Y0.5Bi0.5ScO3/La0.5Bi0.5Sc0.5Lu0.5O3 on Sr0.5Ca0.5Zr0.5Ti0.5O3(001)
functional: an ML model of a dielectric-dependent hybrid + spin-orbit coupling
remark: this method failed a lab check
electron barrier from the first layer into the second: -0.4 eV